Machine-learning estimates, not calculations

The Ti_Hf–Fe_Hf complex in monoclinic hafnium oxide was studied in ML-HSE06 hybrid DFT, where its E_bind (Fe_Hf^{×} + Ti_Hf^{×} → (Fe_Hf–Ti_Hf)^{×}, positive means attraction) equals 0.11 eV. Within ML-predicted HSE06 hybrid DFT, the Ga_Si–Cd_C complex in 4H-silicon carbide [P63mc] is found to have an E_bind (Cd_C′ + Ga_Si′ → (Cd_C–Ga_Si)′′, positive means attraction) of -0.36 eV. The H_i–Sn_Al complex in w-aluminum nitride was studied in ML-HSE06 hybrid DFT, where its E_bind (neutral defects, positive means attraction) equals 3.39 eV. Within ML-predicted HSE06 hybrid DFT, the Li_i–Te_N complex in wurtzite gallium nitride [P63mc] is found to have an E_bind (neutral defects, positive means attraction) of -0.18 eV. Within ML-HSE06 hybrid DFT, a complex of an interstitial vanadium atom and arsenic on a lattice site in diamond cubic silicon [Fd-3m] is found to have an E_bind (neutral defects, positive means attraction) of 0.49 eV. Within ML-HSE06 hybrid DFT, the Mn_i–Mo_Al complex in theta-alumina is found to have an E_bind (Mo_Al′ + Mn_i^{×} → (Mo_Al–Mn_i)′, positive means attraction) of 1.23 eV. The Mo_Ga–Al_Ga complex in β-gallium oxide [C2/m] was studied in ML-HSE06 hybrid DFT, where its E_bind (EF = Ev + Eg/2, positive means attraction) equals -0.02 eV. Interstitial N next to interstitial Ni in monoclinic ZrO2 [P21/c] was studied in ML-estimated HSE06 hybrid DFT, where its E_bind (N_i^{•} + Ni_i^{••} → (N_i–Ni_i)^{•••}, positive means attraction) equals 0.13 eV. The Ni_i–Ti_B complex in hexagonal boron nitride was studied in ML-estimated HSE06 hybrid DFT, where its E_bind (neutral defects, positive means attraction) equals 1.22 eV. The Ge_Y–Cd_Y complex in C-type yttrium oxide was studied in ML-predicted HSE06 hybrid DFT, where its E_bind (n-type limit, EF = Ec, positive means attraction) equals -0.82 eV. Ta on In's site next to interstitial Be in zinc-blende InP [F-43m] was studied in ML-estimated HSE06 hybrid DFT, where its E_bind (neutral defects, positive means attraction) equals 0.58 eV. The Fe_i–Y_Ti complex in anatase (titanium dioxide) was studied in estimated HSE06 hybrid DFT, where its E_bind (neutral defects, positive means attraction) equals 2.85 eV.